Surrogate-model predictions

| compound | symmetry | case | method | result |
|---|---|---|---|---|
| 2H-WSe2 | P63/mmc | C at a W site next to Mo at a W site | estimated HSE06 | binding energy (positive if they attract) (C_W(0) + Mo_W(0) → C_W–Mo_W(0)) -0.02 eV |
| monoclinic ZrO2 | - | Zr occupying one O site and one Nb atom in place of a host Zr atom side by side | ML-predicted HSE06 | fixed-charge binding energy for Nb_Zr(+1) + Zr_O(+1) → Nb_Zr–Zr_O(+2) 1.05 eV |
| zinc-blende GaP | - | N substituting P and migrating via a P vacancy, q = -1 | estimated r2SCAN | activation energy for migration 2.63 eV |
| θ-Al2O3 | C2/m | Be_Al-V_Al pair | ML-estimated HSE06 | neutral binding energy 0.63 eV |
| hexagonal La2O3 | - | mobile interstitial Ta with charge +2 | ML-HSE06 | diffusion barrier 1.88 eV |
| InGaZnO4 | P2/m | nearest-neighbour configuration of a single Cd atom replacing Ga and Sn at a site normally held by Zn, an ordered alloy | estimated HSE06 | binding energy evaluated at the conduction band's bottom 0.73 eV |
| rhombohedral LaAlO3 | - | Cl interstitial, q = +3 | ML-predicted HSE06 | kinetic barrier to long-range diffusion 2.1 eV |
| YF3 | Pnma | Hf_i^+4, orthorhombic | ML-predicted r2SCAN | hopping barrier for long-range diffusion 2.29 eV |
| BeO | P63mc | Ta on interstitial sites in the +1 charge state, wurtzite | surrogate r2SCAN | rate-limiting migration barrier 1.76 eV |
| bulk hexagonal BN | - | Mn on B's site next to Sn on B's site | ML-predicted HSE06 | binding energy (positive if they attract) (Mn_B(-1) + Sn_B(+1) → Mn_B–Sn_B(0)) 1.46 eV |
| SiC | P63mc | magnesium migration by the vacancy mechanism, 4H, on Si's site, paired with a vacancy of Si, charge +2 | surrogate r2SCAN | migration barrier 4.78 eV |
| HfO2 | P21/c | +1 state of interstitial I, monoclinic | estimated r2SCAN | migration barrier 1.87 eV |
| anatase TiO2 | - | nearest-neighbor pair of Zn in place of one Ti atom and an Y_Ti substitution | ML-HSE06 | binding energy (positive if they attract) (Fermi level at the host's own trapped hole's level) 0.5 eV |
| alpha-quartz SiO2 | P3221 | complex of interstitial beryllium and interstitial hydrogen | surrogate HSE06 | defect-pair binding energy for Be_i(0) + H_i(-1) → Be_i–H_i(-1) 0.46 eV |
| ZnO | P63mc | Fe migration by the interstitial mechanism, wurtzite, charge +3 | ML-predicted r2SCAN | migration barrier 0.86 eV |
| SiGe, ordered as zinc blende (the real alloy is random) | - | O_Ge-W_Ge pair | ML-HSE06 | Fermi-level-dependent binding energy at mid-gap 0.91 eV |